Estimates, from a fitted model

For each compound: ML-estimated melting point [K]; ML-estimated Debye temperature θ_D [K]; ML-estimated formation energy [eV/atom]
aluminum bismuth oxide Al$_3$Bi$_3$O$_{11}$: 1465 491 -2.1
rhodium sulfide RhS: 1544 405 -0.47
Rb$_2$SeF$_6$ (Fm$\bar{3}$m): 734 188 -2.3
magnesium germanide MgGe$_3$: 736 315 -0.05
Te$_{20}$H$_{10}$S$_4$NO$_6$F$_7$: 525 169 -0.61
Na$_2$H$_5$F$_7$: 346 310 -2.1
sodium selenide Na$_2$Se$_3$: 646 201 -0.77
Y$_2$B$_2$Sn: 1941 431 -0.74